Estimates, from a fitted model

Columns: ML-estimated heat of formation [eV/atom]; ML-estimated total thermal conductivity [W/m·K]
terbium sulfide (TbS₃) | -1.6, 3.15
Ag-Co compound Ag₂Co | 0.22, 62
gallium sulfide (GaS₂) | -0.74, 4.11
Mo4O11.26F0.74 [Cmcm] | -2.0, 3.08
LaCO₃ | -2.8, 2.26
potassium hafnium iodide (K₂HfI₆) [Fm3̄m] | -1.4, 0.53
YCoS0.1O2.868 | -2.7, 3.00
indium chloride (In₄Cl₇) | -1.2, 0.86
sodium gadolinium bromide (NaGdBr₄) | -2.0, 0.77
Na9IrPbCl3O6 | -1.6, 1.46
iron zinc selenide (Fe₀.₉₂Zn₀.₀₈Se₁.₃₃) | -0.40, 1.73
gallium gold bromide (Ga₃Au₂Br₁₅) | -0.70, 0.70
Ba3MoBr2O5 | -2.7, 1.31
Ce2W5 | 0.06, 13.5
Zn2N6 | 0.43, 2.87
Al4Si3SnO14 | -3.1, 5.3
Ni3O2 | -0.9, 29.5
TlC₂Br₃Cl₈ | -0.42, 0.62
rhodium carbide (Rh₂C₂) | 0.15, 28.1
As₄Ru₃S₁₂ | -0.37, 4.76
Co(AgS)₂ | -0.28, 1.57
silver titanium sulfide (Ag₂TiS₃) | -0.75, 0.377
hafnium nitride (Hf₂N₃) | -1.7, 6.3
MgH₂Br₂O | -1.5, 1.45
Ga4Ag2HgSe8 | -0.55, 0.77
terbium antimonide (Tb₅Sb₃) [P6₃/mcm] | -1.1, 4.65
Ca2Cr3P4O21 | -2.3, 2.69
tin vanadium oxide (SnV₂O₆) | -2.3, 5.7
SmRh3 | -0.51, 21.2
palladium silicide (Pd₁₉Si₁₂) | -0.65, 19.7
Ta-Cu compound Ta₅Cu | 0.01, 20.4
Zr-Sn compound ZrSn₃ | -0.45, 29.7